Estimated by a model fitted to DFT

surrogate r2SCAN+rVV10 run on F-43m BeS(111)A on Fd-3m C(111) finished: ideal work of separation = 3.29 J m⁻²
surrogate r2SCAN+rVV10 run on Pm-3m YbIn(110) on P4/nmm BiOCl(001) (remark: this method failed a lab check: work of separation) finished: ideal work of separation = 0.72 J m⁻²